Surrogate-model predictions

When F-43m InP(100) with an I4/mcm SrS2(001) overlayer is calculated with ML-r2SCAN+rVV10, the work per unit area to separate the interface into two free surfaces is 2.11 J/m2.
We ran ML-r2SCAN+rVV10 on P4/mmm SrNb4O6(001) on Fm-3m CrN(100) (remark: this method failed a lab check: work of separation) and found that its work per unit area to separate the interface into two free surfaces is 2.58 J/m2.